Compound	Symmetry	System	Method	Remark	(+/0) CTL above the VBM [eV]
Cs4NaGeWO3F9	R3m	O-on-F antisite defect (O_F)	ML-r2SCAN with HSE06 band edges	further charges may be stable	1.24